Estimated by a model fitted to DFT

MgBe₂N₂ (0001) with a Zr (101̄1) overlayer by ML-predicted r²SCAN+rVV10 (remark: this method failed a lab check: work of separation) → work of separation 1.36 J m-2
Ag₃Sn (100) with an Ag₂F (011̄1) overlayer by ML-predicted r²SCAN+rVV10 → work of separation 1.31 J m-2